Task: estimate the ML-HSE06 with spin–orbit coupling result for the InGaAs (In content 62.5%)–InP heterointerface, strained to GaSb (001) (remark: this method failed a lab check).
Answer: hole barrier from the first layer into the second 0.4 eV

Q: What does ML-DFT (r2SCAN) give for Zr3Mg on amorphous HfO2 with 7 O/nm² between them (remark: a learned potential made the glass; this method failed a lab check)?
A: The effective work function is 3.4 eV.

Q: What does ML-DFT (r2SCAN) give for monoclinic ordered BeGeAs$_{1.5}$P$_{0.5}$ in C2 (remark: without LO-TO splitting)?
A: The top optical phonon is 574 cm⁻¹.

Q: What does ML-r2SCAN+rVV10 give for cubic Sr$_{20}$TlSn$_7$Bi$_{24}$ in Fm$\bar{3}$?
A: The shear modulus is 17 GPa.